Machine-learning estimates, not calculations

Formula	Method	Remark	Work of separation [J/m²]
Fm-3m Al(111) on Pm-3m AuZn(110)	ML-r2SCAN+rVV10	-	2.2
Im-3m Li(110) on Pca21 ZrO2(110)	ML-r2SCAN+rVV10	this method failed a lab check: work of separation	1.69
PtTe (0001) (R3̄m) on CdS (112̄0) (P6₃mc)	ML-r2SCAN+rVV10	this method failed a lab check: work of separation	0.31
K₂PtS₂ (011) (Immm) on Ge₂As₂Te₅ (0001) (P3̄m1)	ML-r2SCAN+rVV10	-	0.35
Ti₂GaC (0001) (P6₃/mmc) on SnS (100) (Pnma)	ML-r2SCAN+rVV10	this method failed a lab check: work of separation	3.3
Ba₃In₂O₆ (001) (I4/mmm) on CdSnAs₂ (100) (I4̄2d)	ML-r2SCAN+rVV10	-	0.66
NbSb₂ (101̄) (C2/m) on W (110) (Pm3̄n)	ML-r2SCAN+rVV10	-	2.71
P63/mmc Ru(0001) on Pmmn RuB2(100)	ML-r2SCAN+rVV10	-	4.54
TiC (100) (Fm3̄m) on MnBi (101̄0) (P6₃/mmc)	ML-r2SCAN+rVV10	-	1.17
P21/m ZrSe3(001) on F-43m BN(110)	ML-r2SCAN+rVV10	-	0.28
CoPt (001) (P4/mmm) on BaTiO₃ (100) (P4mm)	ML-r2SCAN+rVV10	this method failed a lab check: work of separation	1.98
I4/mmm WSi2(110) on P6/mmm YGa2(10-11)	ML-r2SCAN+rVV10	-	2.62
R-3m PtCoO2(0001) on Ibam Ti6Ge5(110)	ML-r2SCAN+rVV10	-	6.09
PbBrF (001) (P4/nmm) on BaSnO₃ (100) (Pm3̄m)	ML-r2SCAN+rVV10	-	0.47
Ag (111)–ScPO₄ (100) interface	ML-r2SCAN+rVV10	this method failed a lab check: a work of adhesion's change between two substrates	0.56
PrHg (111) (Pm3̄m) on YH₂ (111) (Fm3̄m)	ML-r2SCAN+rVV10	-	1.2